ML estimates.

ML-r²SCAN+rVV10 run on Ag₄MgSe₇Ta₂ (#111) finished: elastic shear modulus = 9.6 GPa